Machine-learning estimates for real and hypothetical materials

Calculations on an O-for-P substitution in cubic magnesium phosphide with ML-HSE (remark: further charges may be stable) yield a (+/0) thermodynamic transition level above the valence band edge of 2.02 eV. With ML-HSE, we obtain for F on O's site in Sr4BiO7 (P21) (remark: further charges may be stable) a (+/0) thermodynamic transition level above the valence band edge of 1.70 eV. Calculations on N vacancy in Tb3TeNO2 (Pbcm) with ML-DD-RSH-CAM (remark: further charges may be stable; 4f levels left out) yield a (+/0) thermodynamic transition level above the valence band edge of 2.46 eV. Calculations on the O vacancy in RbK₃(TeO₃)₂ (#147) with ML-HSE (remark: further charges may be stable) yield a (+/0) thermodynamic transition level above the valence band edge of 2.02 eV.